ML estimates for possibly hypothetical materials.

## TaPd$_4$Cu (space group C2/m)
ML-DFT-r2SCAN results
cohesive energy: 5.04 eV atom⁻¹

## LiInGa$_4$Sn$_5$ (space group P4/mmm)
ML-DFT-r2SCAN results
cohesive energy: 2.76 eV atom⁻¹

## Sc$_3$CuCo (space group Cmcm)
ML-DFT-r2SCAN results
cohesive energy: 4.32 eV atom⁻¹

## CaMn$_4$Te$_8$ (space group R$\bar{3}$m)
ML-DFT-r2SCAN results
cohesive energy: 3.14 eV atom⁻¹

## La$_{12}$AsSe$_2$S$_{15}$ (space group C2/m)
ML-r²SCAN+rVV10 results
cohesive energy: 5.85 eV atom⁻¹

## Ag$_3$Ru$_2$O$_7$ (space group P$\bar{4}$2$_1$m)
ML-DFT-r2SCAN results
cohesive energy: 4.11 eV atom⁻¹

## IrPdP$_4$ (space group Pbca)
ML-DFT-r2SCAN results
cohesive energy: 4.70 eV atom⁻¹

## BeNi$_4$ (space group Pnma)
ML-DFT-r2SCAN results
cohesive energy: 4.63 eV atom⁻¹